# Learned estimates of DFT results for real and hypothetical materials

1. TiO$_{2}$(110) (P4$_{2}$/mnm) grown on In$_{4}$Te$_{3}$(010): ML-r2SCAN+rVV10 (remark: this method failed a lab check) work of separation per unit area 0.35 J m-2